Estimated by a model fitted to DFT

cubic GeTe(111) with a B2 NdZn(110) overlayer by ML-estimated r2SCAN+rVV10 (remark: this method failed a lab check: work of separation) → work of separation 1.67 J/m²
In(101) deposited on C49-structured TiSi2(111) by ML-estimated r2SCAN+rVV10 (remark: this method has passed no lab check, and failed one on pairs that react) → work of separation 1.35 J/m²
hexagonal Ti2InN(0001) with a body-centered cubic K(110) overlayer by ML-estimated r2SCAN+rVV10 → work of separation 0.93 J/m²
Cr(110) deposited on GaPO4(01−12) by ML-estimated r2SCAN+rVV10 (remark: this method failed a lab check: a work of adhesion's change between two substrates) → work of separation 1.8 J/m²
full-Heusler Co2MnAl(110) with a rhombohedral LiPb(11-20) overlayer by ML-estimated r2SCAN+rVV10 → work of separation 1.9 J/m²
anti-ThCr2Si2-type Gd2BiO2(001) with a B1 HoS(100) overlayer by ML-estimated r2SCAN+rVV10 → work of separation 2.06 J/m²
tetragonal GeO2(110) with a hexagonal CuS(0001) overlayer by ML-estimated r2SCAN+rVV10 (remark: this method failed a lab check: work of separation) → work of separation 0.85 J/m²
hexagonal Pt2Ge(10-11) with a MgCu2-type ScNi2(100) overlayer by ML-estimated r2SCAN+rVV10 → work of separation 4.32 J/m²
Pm-3m ScAl3(110) on Cmce CoGe2(110) by ML-estimated r2SCAN+rVV10 → work of separation 2.99 J/m²
orthorhombic CaSc2O4(001) with an anti-ThCr2Si2-type La2BiO2(103) overlayer by ML-estimated r2SCAN+rVV10 (remark: this method failed a lab check: work of separation) → work of separation 1.29 J/m²
rhombohedral KNdTe2(0001) with a rhombohedral RbHoS2(11-20) overlayer by ML-estimated r2SCAN+rVV10 → work of separation 0.4 J/m²
tetragonal Cu2ZnSnSe4(001) with a cubic AgCl(100) overlayer by ML-estimated r2SCAN+rVV10 → work of separation 0.84 J/m²
Mo(110) on LiGaO2(010) (β-NaFeO2 structure) by ML-estimated r2SCAN+rVV10 (remark: this method failed a lab check: a work of adhesion's change between two substrates) → work of separation 2.14 J/m²
L12 VRh3(110) with a B2 LiTl(100) overlayer by ML-estimated r2SCAN+rVV10 → work of separation 2.81 J/m²
Pm-3m Ba3SnO(100) on I4/mmm NbPd3(001) by ML-estimated r2SCAN+rVV10 → work of separation 2.35 J/m²
rutile-type IrO2(110) with a tetragonal TiAl(110) overlayer by ML-estimated r2SCAN+rVV10 → work of separation 4.63 J/m²
trigonal La2O2S(01-11) with a cubic CsCl(110) overlayer by ML-estimated r2SCAN+rVV10 → work of separation 0.34 J/m²
Fm-3m HfN(100) on Pna21 MgSiN2(010) by ML-estimated r2SCAN+rVV10 (remark: this method failed a lab check: work of separation) → work of separation 1.75 J/m²
orthorhombic Pt2Ge3(001) with a cubic SrHg(110) overlayer by ML-estimated r2SCAN+rVV10 → work of separation 1.9 J/m²
P6/mmm ZrB2(10-11) on P213 RhSi(100) by ML-estimated r2SCAN+rVV10 → work of separation 3.6 J/m²
tetragonal CuAlS2(103) with a tetragonal Ir3Si(101) overlayer by ML-estimated r2SCAN+rVV10 (remark: this method failed a lab check: work of separation) → work of separation 2.1 J/m²
P63/mmc Pt2B(0001) on C2/m MgV2O6(001) by ML-estimated r2SCAN+rVV10 (remark: this method failed a lab check: work of separation) → work of separation 0.96 J/m²
cubic Ge(100) with a rhombohedral NiS(10-11) overlayer by ML-estimated r2SCAN+rVV10 (remark: this method failed a lab check: work of separation) → work of separation 1.43 J/m²
Pa-3 PdAs2(111) on Fm-3m Al(111) by ML-estimated r2SCAN+rVV10 → work of separation 2.25 J/m²
hexagonal Cd(10-10) with a cubic MgAu(111) overlayer by ML-estimated r2SCAN+rVV10 → work of separation 1.65 J/m²
CoAl(110) deposited on HfN(110) by ML-estimated r2SCAN+rVV10 (remark: this method has passed no lab check, and failed one on pairs that react) → work of separation 3.45 J/m²
monoclinic Nb2Se3(10-1) with a cubic CoGa(111) overlayer by ML-estimated r2SCAN+rVV10 → work of separation 1.74 J/m²
monoclinic CaGa4O7(20-1) with a B3 AlSb(111)B overlayer by ML-estimated r2SCAN+rVV10 → work of separation 2.19 J/m²
hexagonal BeO(0001)B with a trigonal Mg4Ta2O9(0001) overlayer by ML-estimated r2SCAN+rVV10 → work of separation 2.04 J/m²
P63/mmc Ru(0001) on Fm-3m PbSe(100) by ML-estimated r2SCAN+rVV10 (remark: this method failed a lab check: work of separation) → work of separation 1.96 J/m²
Pt(001) on NbC(110) (rock salt structure) by ML-estimated r2SCAN+rVV10 (remark: this method has passed no lab check, and failed one on pairs that react) → work of separation 4.69 J/m²
cubic CdS(110) with a full-Heusler Co2FeAl(110) overlayer by ML-estimated r2SCAN+rVV10 (remark: this method failed a lab check: work of separation) → work of separation 1.87 J/m²